Output of a DFT surrogate (not simulated directly).

When Zn3MnFe8O16 in P-4m2, No. 115 is calculated with ML-HSE06, the estimated energy gap is 2.09 eV.

We ran ML-HSE06 on Na4Al2HgS2I6 in P21 and found that its estimated energy gap is 3.75 eV.

When Br incorporated on the O sublattice in BaMg(CO3)2 in R-3c, No. 167 is calculated with ML-r²SCAN with HSE06 band edges (remark: further charges may be stable), the donor level (+1/0) above E_v is 3.57 eV.

When the a-ZrO2/crystalline Ag3Cu interface, with 4.5 O/nm² at the interface is calculated with ML-r²SCAN (remark: a learned potential made the glass), the rigid work of separation is 2.89 J/m².

When Tl4Zr2Si3O12 in R-3c, No. 167 is calculated with ML-r²SCAN, the B_0 is 97 GPa.

We ran ML-r²SCAN+rVV10 with HSE06 band edges on the cubic Ag(111)/orthorhombic ZnSb(010) contact (remark: this method failed a lab check) and found that its Schottky barrier Φ_n is 0.56 eV.

When amorphous Ge60Ti40 oxide is calculated with ML-r²SCAN+rVV10 (remark: a learned potential made the glass), the formation energy per atom is -2.33 eV atom⁻¹.

When the LaxBi1−xScO3 (x = 0.5)–BiGaO3 heterointerface, strained to BaHf0.5Sn0.5O3 (001) is calculated with an ML model of a dielectric-dependent hybrid + SOC (remark: this method failed a lab check), the CBO (BiGaO3 − La0.5Bi0.5ScO3) is -0.76 eV.

When C14H14IN3 in P-1, No. 2 is calculated with ML-r²SCAN+rVV10, the m_e* is 6.3 m_e.

When a pair of S_Se and Se_S antisite defects in ordered HgSe0.75S0.25 in P-43m, No. 215 (charge: 0) is calculated with ML-r²SCAN, the total energy change on exchanging the positions of two nearby atoms is 0.07 eV.

When Se incorporated on the As sublattice in Ba3Al3As5 in R-3c, No. 167 is calculated with ML-r²SCAN+rVV10 with HSE06 band edges (remark: further charges may be stable), the acceptor level (0/-1) above E_v is 1.88 eV.

When Ag2GaTmO4 in Pc is calculated with ML-DD-r²SCANH with spin-orbit coupling (remark: 4f levels left out), the estimated energy gap is 2.84 eV.

When the In0.375Al0.0625Ga0.5625P–GaAs heterointerface, strained to GaP (110) is calculated with ML-HSE06 + SOC (remark: this method failed a lab check), the CBO (GaAs − In0.375Al0.0625Ga0.5625P) is 0.06 eV.

We ran ML-r²SCAN and r²SCAN+rVV10 on Rb3Sb in Fm-3m and found that its static dielectric constant ε_0 is 15.9.

We ran ML-r²SCAN+rVV10 on amorphous Al37B36Y27 oxide (remark: a learned potential made the glass) and found that its elastic modulus is 99 GPa.

We ran ML-r²SCAN+U on KLuW2O8 in C2/c and found that its estimated energy gap is 4.05 eV.

We ran ML-r²SCAN on LaAgOS in P31 and found that its hole effective mass is 1.58 m_e.

We ran ML-r²SCAN on the Hf5Ge3C(11-22) surface in P63/mcm, No. 193 and found that its surface formation energy is 1.92 J/m².

When HfPt2Ag in I4/mmm, No. 139 is calculated with ML-r²SCAN, the B_0 is 205 GPa.

When the (012) surface of ScTaC in Pmmn is calculated with ML-r²SCAN+D4, the work function φ is 3.48 eV.

We ran ML-r²SCAN+rVV10 with HSE06 band edges on P63mc CdBr2(0001) [4H polytype] on Fm-3m Na2Te(111) and found that its VBO (CdBr2 − Na2Te) is -3.36 eV.

We ran ML-r²SCAN+rVV10 on GaS monolayer/Ru(0001) and found that its unrelaxed W_sep is 1.23 J/m².

We ran ML-r²SCAN+rVV10 on a-SiC45.5N3.5 (ρ = 2.710 g/cm³) (remark: a learned potential made the glass) and found that its formation energy per atom is 0.52 eV atom⁻¹.

We ran ML-r²SCAN on Y2MgBi2S8 in P-1, No. 2 and found that its m_e* is 0.75 m_e.